Estimates from a network trained on simulations for materials that may not exist (not simulated directly)

Compound; Symmetry; System; Method; Remark; Result
Y₀.₄₂Al₀.₂₉Hf₀.₂₉Ox glass; -; -; ML-r2SCAN+rVV10; a learned potential made the glass; density 6.1 g/cm³
Zn₀.₄₆Al₀.₃₉In₀.₁₅Ox glass; -; -; ML-r2SCAN+rVV10; a learned potential made the glass; density 4.8 g/cm³
Ba2Ca3O5; P-3m1; (10-10) surface; ML-r2SCAN; -; ionization potential 3.3 eV
Ga₀.₉₃₇₅In₀.₀₆₂₅As/Al₀.₄₃₇₅Ga₀.₅₆₂₅As₀.₇₅P₀.₂₅ heterostructure on a (001) GaAs substrate; -; -; ML-HSE06 + SOC; this method failed a lab check; hole barrier from the first layer into the second 0.4 eV
YAgW₂O₈ (yttrium silver tungsten oxide); #12; neutral vacant oxygen site (Va_O), O-rich growth conditions; ML-r2SCAN; -; formation energy 4.6 eV
C2H5RbN3O3PS2; P-1; -; ML-r2SCAN and r2SCAN+rVV10; -; electronic permittivity 2.8
SiO₂–Mo₃Zn interface; -; -; ML-r2SCAN; "a learned potential made the glass; this method failed a lab check"; effective work function 4.0 eV
Sr₃Cu₂Tc₃O₁₀ (strontium copper technetium oxide); #1; -; ML-r2SCAN+U; -; hole mass 4 m_e
Sr₃Be₂O₅ (strontium beryllium oxide); #14; beryllium vacancy diffusion, ion charge: 1, path: the easiest; ML-r2SCAN on a learned potential's paths; -; migration barrier 2.1 eV
Ti₂SiC; #194; -; ML-r2SCAN; -; resistivity at 300 K 16 μΩ cm
LaPtAlN (lanthanum platinum aluminum nitride); #129; neutral vacant nitrogen site (Va_N), N-rich growth conditions; ML-r2SCAN; -; formation energy 2.9 eV
CuRu₂V₃O₁₂ (copper ruthenium vanadium oxide); #2; -; ML-r2SCAN+U; -; shear modulus 41 GPa
AlGaAs₂(001) covered by CaAg; -; -; ML-r2SCAN; -; interface energy -1.0 J/m²
dizirconium carbide; #60; neutral vacant carbon site (Va_C), C-rich growth conditions; ML-r2SCAN; -; formation energy 2.6 eV
barium monoaluminate; #173; substitutional silicon impurity at the aluminum site (Si_Al), at the chemical potential limit most favorable to the defect; ML-r2SCAN with HSE06 band edges; further charges may be stable; formation energy with Fermi level in mid gap -1.1 eV
PuTe₃ (plutonium telluride); #63; -; ML-r2SCAN+rVV10; -; estimated band gap 0.0 eV